Learned estimates of DFT results for known or invented materials:

[ML-r²SCAN] La₂O₂Po in P3̄m1, No. 164: average sound velocity = 2.6 km/s
[ML-r²SCAN] LaBa₃O₄ in Pmn2₁, No. 31: average sound velocity = 2.0 km/s
[ML-r²SCAN] HfSr₆O₈ in Fm3̄m, No. 225: average sound velocity = 3.7 km/s
[ML-r²SCAN] MgNi3In6 in Pmmn: average sound velocity = 2.5 km/s
[ML-r²SCAN] W₄Ta₅Ti in P4/mmm, No. 123: average sound velocity = 2.3 km/s
[ML-r²SCAN] Y₂In₃Cu₂SiNi₃ in P2/m, No. 10: average sound velocity = 2.7 km/s
[ML-r²SCAN+U] PtCoSbO₆ in P4₂nm, No. 102: average sound velocity = 3.9 km/s
[ML-r²SCAN] Ni₄Co₅Ta in P4/mmm, No. 123: average sound velocity = 3.3 km/s
[ML-r²SCAN] MoCo2Zn in P4/mmm: average sound velocity = 3.5 km/s
[ML-r²SCAN+rVV10] SnSrF₄ in P4/nmm, No. 129: average sound velocity = 2.3 km/s
[ML-r²SCAN] Th₄Ir₂Rh₃Sr₂ in Fmmm, No. 69: average sound velocity = 1.8 km/s
[ML-r²SCAN+U] Sr2RaWO6 in P-1: average sound velocity = 2.7 km/s
[ML-r²SCAN] Ga₂SrSc₃ in P4/mmm, No. 123: average sound velocity = 3.1 km/s
[ML-r²SCAN] ZnPdSr₂O in P4/mmm, No. 123: average sound velocity = 2.5 km/s
[ML-r²SCAN] Cr₄GaMnS₈ in F4̄3m, No. 216: average sound velocity = 3.6 km/s
[ML-r²SCAN] In₄Ge₂SbPd₆Au₉ in P1̄, No. 2: average sound velocity = 1.6 km/s
[ML-r²SCAN+rVV10] CoNiSr in Pnma, No. 62: average sound velocity = 2.3 km/s
[ML-r²SCAN] La3TaFe8Ag3Hg3 in Cmmm: average sound velocity = 2.0 km/s
[ML-r²SCAN] In4Rh in I4/m: average sound velocity = 1.7 km/s
[ML-r²SCAN+rVV10] Sr3In2P4 in C2/c: average sound velocity = 2.9 km/s
[ML-r²SCAN] CuFeAl₄ in P4/mmm, No. 123: average sound velocity = 4.6 km/s
[ML-r²SCAN] MoCoV in C2/m, No. 12: average sound velocity = 3.7 km/s
[ML-r²SCAN] Au₃Y₂I₆ in P6̄2m, No. 189: average sound velocity = 1.3 km/s
[ML-r²SCAN] MnCr₅Ta₆ in Immm, No. 71: average sound velocity = 2.8 km/s
[ML-r²SCAN] Cr₁₃Ga₂ in P1̄, No. 2: average sound velocity = 4.0 km/s
[ML-r²SCAN+rVV10] ZnPt₂S₆ in C2/m, No. 12: average sound velocity = 2.1 km/s
[ML-r²SCAN+rVV10] SrGeAs2 in I-42d: average sound velocity = 2.0 km/s
[ML-r²SCAN] Y10Ge3Sb3 in P-62m: average sound velocity = 3.2 km/s
[ML-r²SCAN] YNiIn in Im-3m: average sound velocity = 2.4 km/s
[ML-r²SCAN] Ti₂PtTe₄ in C2/m, No. 12: average sound velocity = 2.3 km/s
[ML-r²SCAN+rVV10] O4HN5 in P21/c: average sound velocity = 2.2 km/s
[ML-r²SCAN] LuZr2TaPbC3 in P63mc: average sound velocity = 3.5 km/s